ML-DFT-r2SCAN gives Li2In2GeTe6 (space group Cc) an electronic permittivity of 7.54. ML-DFT-HSE06 gives Ca2GaRhO5 (space group Cmc21) an electronic permittivity of 4.35. ML-DFT-HSE06 gives Cu2GaAlSe2Te2 (space group C2) an electronic permittivity of 7.96. ML-DFT-r2SCAN predicts that C6H8N2NiO4S (space group Cmcm) has an electronic permittivity by r2SCAN of 2.99.